These calculated values have been blurred a little, so none is exact

When a nearest-neighbor pair of a missing oxygen atom and nitrogen at an oxygen site in anatase TiO2 is calculated with approximate HSE06 (remark: N_O–v_O(+7) may not be converged; a level of N_O–v_O may be missing), the binding energy (positive if they attract) (N_O(+5) + v_O(+2) → N_O–v_O(+7)) is -0.38 eV.

We ran approximate HSE06 on a complex of substitutional Al on the Si sublattice and the C vacancy in 4H-SiC and found that its complex binding energy for total charge -2 is 0.16 eV.

We ran approximate HSE06 on N on As's site next to a vacancy of As in zinc-blende GaAs (remark: N_As–v_As can rearrange into a lower defect; v_As can rearrange into a lower defect) and found that its energy released by the reaction N_As(0) + v_As(-1) → N_As–v_As(-1) is 0.25 eV.

We ran approximate HSE06 on C replacing an O atom next to Ti replacing a Hf atom in monoclinic HfO2 (remark: some electrons of C_O–Ti_Hf(-3) may be the host's own) and found that its reaction energy gain for C_O(-2) + Ti_Hf(-1) → C_O–Ti_Hf(-3) is -0.52 eV.

We ran approximate HSE06 on a nearest-neighbor pair of calcium substituting for aluminum and carbon at an aluminum site in alpha-Al2O3 (R-3c) (remark: C_Al–Ca_Al(-6) can rearrange into a lower defect; C_Al–Ca_Al(-6) has rearranged away from the named sites; the host may rearrange around C_Al–Ca_Al(-6); C_Al–Ca_Al(-6) may not be converged; the host may rearrange around C_Al(-3)) and found that its pair binding energy (C_Al(-3) + Ca_Al(-1) + 2 e⁻ → C_Al–Ca_Al(-6)) is 0.88 eV.

We ran approximate HSE06 on one Hf atom in place of a host In atom adjacent to the N-on-O substitution in c-In2O3 and found that its defect-pair binding energy for Hf_In(+1) + N_O(0) → Hf_In–N_O(+1) is -0.13 eV.

When a nearest-neighbor pair of a H_i interstitial and Si substituting for In in CuAu-type InGaAs2 (an ordered alloy) is calculated with approximate HSE06, the binding energy (positive if they attract) (Si_In(+1) + H_i(+1) → Si_In–H_i(+2)) is -0.01 eV.

When a complex of a Nb_Zr substitution and interstitial O in m-ZrO2 is calculated with approximate HSE06, the binding energy (positive if they attract) (between neutral defects) is 0.51 eV.

When Sc at a site normally held by Ga as a nearest neighbour of one Fe atom in place of a host Ga atom in wurtzite GaN (P63mc) is calculated with approximate HSE06, the pair binding energy at total charge +1 is 0.03 eV.

We ran approximate HSE06 on a nearest-neighbor pair of a Sn_C substitution and magnesium substituting for carbon in diamond and found that its stabilization energy of the pair in Mg_C(0) + Sn_C(0) → Mg_C–Sn_C(0) is 5.56 eV.

We ran approximate HSE06 on substitutional beryllium on the gallium sublattice paired with a Ti_Ga substitution in β-Ga2O3 (C2/m) (remark: the host may rearrange around Be_Ga–Ti_Ga(+2)) and found that its binding energy (positive if they attract) (Be_Ga(+1) + Ti_Ga(+1) → Be_Ga–Ti_Ga(+2)) is -0.2 eV.